Estimates, from a fitted model

Table. ML-estimated Debye temperature [K].
Cu2HgGe0.4As0.6S4 | 260
PdAuTm4 | 190
AsNdNi | 290
Ni0.85V0.4Nb1.6Se4 | 250
P21 CdP | 260
Fm-3m Sm6Mn23C | 310
ZrIrIn | 250
Fe2SmB2 | 460
Hf5Cu2SbPd | 250
Ta0.06Si0.94 (P63/mmc, hexagonal) | 530
RhYb | 210
LaNi2P1.4Sn0.6 | 360
Cd0.35Zn0.65 | 270
Na2H6Au | 240
Ge2Ru3S2 | 390
Rh0.11Se0.89Al2 | 330
Al2Zr3C | 440
Ni0.99Co0.01F2 | 460
NiIn5Pr | 240
LaNi3.91Fe1.09 | 320
Ni2LuSi2 | 380
In2Cr2Se | 240
ZnZr6As2 | 330
SnAg7 | 200
Sn3RhMn | 250
Al67Cu4.7W28.3 | 440
EuGe2 | 240
IrSr2 | 160
PbCo2Fe | 260
Rb12Bi4S13 | 150
Rh3PtLu | 300
Ti0.82Nb0.272Al0.2542Fe0.6538 | 460